* orthorhombic platinum diarsenide (Cmmm): ML-r²SCAN ħω_p 1.8 eV
* junction between BiAlO3 and Ba0.5Ca0.5TiO3, strained to SrTiO3 (001): an ML model of a dielectric-dependent hybrid with spin–orbit coupling (remark: this method failed a lab check) valence band offset (BiAlO3 relative to Ba0.5Ca0.5TiO3) 0.5 eV
* tetragonal Cu2CoScO5 (I4mm): ML-r²SCAN+U bulk modulus K 171 GPa
* orthorhombic CaY5Zn6 (Cmmm): ML-r²SCAN formation enthalpy -0.4 eV atom⁻¹
* gallium nitride–a-Sm0.8Al0.2O1.5 interface: ML-r²SCAN with hybrid band edges (remark: a learned potential made the glass; this method failed a lab check; 4f levels left out) ΔEc (Sm0.8Al0.2O1.5 relative to GaN) 1.5 eV
* monoclinic Gd6Mg3Si2O19 (P2_1/m): ML-HSE06 predicted band-gap energy 4.6 eV
* tetragonal Ag2MgSnO4 (I-4): ML-r²SCAN high-frequency dielectric constant ε∞ (r2SCAN) 4.8
* Na in the Al matrix (T = 900 K): ML-r²SCAN Gibbs energy of GB segregation -0.8 eV